Surrogate-model predictions

tetragonal SrTiO3, first-neighbour pair formed by an extra Co atom between lattice sites and the N interstitial by estimated HSE06 (remark: shallow levels aren't counted) → thermodynamic charge transition level (+5/+4) from the valence band 0.81 eV
zincite (ZnO), C_Zn substitutional defect in the first coordination shell of substitutional Ga on the Zn site by ML-HSE06 (remark: shallow levels aren't counted) → ε(+3/+1) − E_V 1.82 eV
diamond, Zn at a C site paired with interstitial O by ML-predicted HSE06 (remark: shallow levels aren't counted) → position of the 0/-1 level above the VBM 2.74 eV
ferroelectric orthorhombic HfO2, complex of an As_O substitution and an extra, interstitial Li atom by estimated HSE06 (remark: shallow levels aren't counted) → transition level above valence band (0/-2) 5.52 eV
zinc-blende GaAs (F-43m), Be_Ga-Ti_Ga complex by ML-estimated HSE06 (remark: shallow levels aren't counted) → E(0/-1) − E_VBM 0.94 eV
zinc-blende GaSb (F-43m), one Sb atom in place of a host Ga atom as a nearest neighbour of an interstitial Li atom by ML-predicted HSE06 (remark: shallow levels aren't counted) → transition level above valence band (+2/+1) 0.17 eV
monoclinic ZrO2, Sc_Zr-W_Zr pair by ML-predicted HSE06 (remark: shallow levels aren't counted) → thermodynamic 0/-1 level above the valence band 3.74 eV
4H-SiC, Ca on C's site next to interstitial F by surrogate HSE06 (remark: shallow levels aren't counted) → +1/0 thermodynamic level (from VBM) 1.25 eV
rutile SnO2, substitutional B on the Sn sublattice next to Si replacing a Sn atom by ML-HSE06 (remark: shallow levels aren't counted) → 0/-1 level, VBM-referenced 1.35 eV
bixbyite In2O3, pair made of interstitial sodium and interstitial vanadium by ML-hybrid DFT (HSE06) (remark: shallow levels aren't counted) → ε(3+/2+) − E_v 2 eV
rutile GeO2, As_Ge-Cl_O complex by estimated HSE06 (remark: shallow levels aren't counted) → transition level above valence band (+2/0) 2.87 eV
BN (F-43m), P_B-Ta_B complex by ML-predicted HSE06 (remark: shallow levels aren't counted) → ε(+2/+1) − E_V 3.6 eV